amorphous La51Mo49 oxide
functional: ML-r2SCAN+rVV10
remark: a learned potential made the glass
mass density (ρ): 5.80 g/cm³

amorphous Zn65S21Ga14 oxide
functional: ML-r2SCAN+rVV10
remark: a learned potential made the glass
mass density (ρ): 4.71 g/cm³

amorphous Ti45Pb29Al26 oxide
functional: ML-r2SCAN+rVV10
remark: a learned potential made the glass
mass density (ρ): 5.34 g/cm³

amorphous 47.1Ta₂O₅·38.2HfO₂·14.7ZrO₂
functional: ML-r2SCAN+rVV10
remark: a learned potential made the glass
mass density (ρ): 7.88 g/cm³

amorphous Ge36Sb14Te50
functional: ML-r2SCAN+rVV10
remark: a learned potential made the glass
mass density (ρ): 5.64 g/cm³

amorphous Ta₅₁P₂₄C₂₅
functional: ML-DFT (r2SCAN)
remark: a learned potential made the glass
mass density (ρ): 11.82 g/cm³

amorphous Si₀.₇₅Ba₀.₂₅O₁.₂₇₃N₀.₃₁₈
functional: ML-r2SCAN+rVV10
remark: a learned potential made the glass
mass density (ρ): 3.45 g/cm³

amorphous 70SiO₂·30SnO₂
functional: ML-r2SCAN+rVV10
remark: a learned potential made the glass
mass density (ρ): 3.33 g/cm³

amorphous Al₃₅Si₆₅
functional: ML-DFT (r2SCAN)
remark: a learned potential made the glass
mass density (ρ): 3.42 g/cm³

amorphous Ta₅₄Sb₂₂Se₂₄
functional: ML-r2SCAN+rVV10
remark: a learned potential made the glass
mass density (ρ): 11.01 g/cm³

amorphous 53ZnO·27GeO₂·15WO₃·5SiO₂
functional: ML-r2SCAN+rVV10
remark: a learned potential made the glass
mass density (ρ): 5.31 g/cm³

amorphous 72.8SiO₂·18.5TiO₂·6La₂O₃·2.7B₂O₃
functional: ML-r2SCAN+rVV10
remark: a learned potential made the glass
mass density (ρ): 2.94 g/cm³